ML estimates for possibly hypothetical materials (not first-principles results):

[ML-HSE06] Cl6CoSc (C2, no. 5): estimated E_g = 3.15 eV
[ML-r²SCAN] Al, dilute solid solution of silicon: heat of solution with respect to the pure elemental solute = 0.66 eV
[ML-r2SCAN+rVV10] SrZn2P2(0001) [P-3m1] with a Rh(111) [Fm-3m] overlayer (remark: this method failed a lab check): W_sep = 2.51 J m-2
[ML-HSE06] Ac2H3Sb (C2/m, no. 12): estimated E_g = 1.36 eV
[ML-HSE06] TaO(PO4) (F-43m): electronic dielectric constant = 3.17
[ML-r²SCAN] F5HgOV (Pbcm, no. 57): electronic dielectric constant = 2.95
[ML-r²SCAN] YCoZn2 (Cmcm): formation energy = -0.23 eV/atom
[ML-HSE06] Ba4CuPd (P2/m, no. 10): estimated E_g = 0.00 eV
[ML-r²SCAN] CuIn2N5Si2(100) surface (Pbcn, no. 60): IP = 4.66 eV
[ML-DD-RSH-CAM] Si (P63/mmc), B on Si's site (remark: further charges may be stable): acceptor level (-/0) above E_v = 0.02 eV
[ML-HSE06 + SOC] interface of AlAs with Ga0.5In0.5As, (001) orientation, at the in-plane lattice constant of GaAs (remark: this method failed a lab check): valence band offset (AlAs relative to In0.5Ga0.5As) = -0.75 eV
[ML-r²SCAN] Ba2Cs2OTe2 (I4/mmm, no. 139): bulk modulus B = 21.7 GPa
[ML-r²SCAN] Ag3BaF12(10-14) surface (R-3c, no. 167): workfunction = 7.14 eV
[ML-r2SCAN+rVV10] Th6Zr2Al3Fe9Sn8 (P-43m): formation energy = -0.31 eV/atom
[ML-RPBE] B2Ta(10-11) surface (P6/mmm, no. 191): energy of hydrogen adsorption with the revised Perdew–Burke–Ernzerhof (RPBE) functional = -0.01 eV
[ML-r²SCAN] GaMg2Pt3(20-25) surface (R-3m, no. 166): workfunction = 4.19 eV